LiCuCdGeS4 (I-4) by ML-TASK -> estimated band gap 2.15 eV
Ag2AuNbO (No. 44) by ML-r2SCAN meta-GGA -> estimated band gap 0.00 eV
CrMo4Sb5 (No. 123) by ML-r2SCAN meta-GGA -> estimated band gap 0.00 eV
Ra3Sr3Zn9BMo4Ru3 (P4mm) by ML-r2SCAN meta-GGA -> estimated band gap 0.00 eV
Au2LaO4 (No. 2) by ML-r2SCAN meta-GGA -> estimated band gap 0.66 eV
Ge3Nb4Pd21V4 (No. 123) by ML-r2SCAN meta-GGA -> estimated band gap 0.00 eV
C28H24O4S4 (No. 2) by ML-r2SCAN+rVV10 -> estimated band gap 2.73 eV
Be2Cu8La9Ru6Sn21 (No. 115) by ML-r2SCAN+rVV10 -> estimated band gap 0.00 eV